Surrogate-model predictions for possibly hypothetical materials.

Within ML-DFT-r2SCAN, Pb2Ta2O7 (space group Fd-3m, cubic) is found to have a static dielectric constant of 187.

GaSbTe3 (space group R3m) was studied in ML-HSE06+D3, where its formation energy equals -0.2 eV per atom.

Zn3Cd4GeSeS8 (space group Cm, monoclinic) was studied in ML-DFT-r2SCAN, where its static dielectric constant equals 9.

non-crystalline Zn0.66Zr0.18W0.16O1.5 was studied in ML-r2SCAN+rVV10 (remark: a learned potential made the glass), where its density equals 6.0 g/cm³.

the Cu2ZnGeSe4(001) [I-42m]/MoTe2(0001) [P6_3/mmc] heterojunction, fit 2 was studied in ML-r2SCAN+rVV10 with HSE06 band edges, where its valence offset (film less substrate) equals 0.4 eV.

ThGe(121) surface (space group Pnma, orthorhombic) was studied in ML-DFT-PBEsol, where its surface energy equals 1.2 J/m².

Bi2MgO6(100) [P4_2/mnm] covered by SrTe(100) [Fm-3m] was studied in ML-r2SCAN+rVV10 (remark: this method failed a lab check), where its work of separation equals 1.6 J/m².

Within ML-DFT-HSE06, Cl vacancy in Ca3PCl3 (space group Pm-3m) (remark: further charges may be stable) is found to have a transition level above valence band (+1/0) of 1.9 eV.

Within ML-DFT-HSE06, Ba4Ga2H6Pd (space group C2) is found to have an electronic permittivity of 6.9.

the interface between AgMg(110) and spinel-structured MgGa2O4(001) was studied in ML-r2SCAN+rVV10 (remark: this method failed a lab check), where its work of separation equals 1.0 J/m².

Within ML-r2SCAN with HSE06 band edges, a MgAu/GaN(10-10) Schottky junction (remark: this method failed a lab check) is found to have an electron barrier of 1.3 eV.

Within ML-DFT-r2SCAN, In3CuSi4 (space group P-3m1) is found to have a shear modulus of 28 GPa.

Within ML-HSE06 with spin–orbit coupling, Si0.34375Ge0.65625/GaAs on Si(001) (remark: this method failed a lab check) is found to have a hole barrier from the first layer into the second of 0.2 eV.

Within ML-DFT-HSE06, I on O's site in MgO (space group Fm-3m) (remark: further charges may be stable) is found to have a transition level above valence band (0/-1) of 6.3 eV.

Within ML-r2SCAN+rVV10, the interface between Al(111) and C(001) (diamond type) (remark: this method failed a lab check) is found to have a work of separation of 3.1 J/m².

Within ML-DFT-r2SCAN, Sc4Mg3In (space group R-3m, rhombohedral) is found to have a formation energy of -0.2 eV per atom.

Tb2Gd2Zr2RuO12 (space group Pmm2) was studied in ML-DFT-HSE06 (remark: 4f levels left out), where its predicted band gap equals 2.0 eV.

GeIr4 (space group I4/m, tetragonal) was studied in ML-r2SCAN, quasi-harmonic to first order, where its mean linear thermal expansion at 300 K by r2SCAN equals 8 10⁻⁶/K.

CaAu2Cd5 (space group Immm) was studied in ML-DFT-r2SCAN, where its bulk modulus equals 61 GPa.

MgPdBi2 (space group Pmn21) was studied in ML-r2SCAN, quasi-harmonic to first order, where its mean linear thermal expansion at 300 K by r2SCAN equals 15 10⁻⁶/K.

Within ML-r2SCAN+U and HSE06, GaTa3(PO4)6 (space group R3, rhombohedral) is found to have a static dielectric constant of 9.

Within ML-r2SCAN on a learned potential's paths, V(Cr) migration in delta-Cr (path: the easiest) is found to have a migration barrier of 1.2 eV.

non-crystalline tungsten oxynitride (N/(N+O) = 0.39) was studied in ML-r2SCAN+rVV10 (remark: a learned potential made the glass), where its density equals 7.7 g/cm³.

F-43m GaAs(110) on R-3m RbErO2(0001) was studied in ML-r2SCAN+rVV10 with HSE06 band edges (remark: 4f levels left out), where its valence offset (film less substrate) equals -0.5 eV.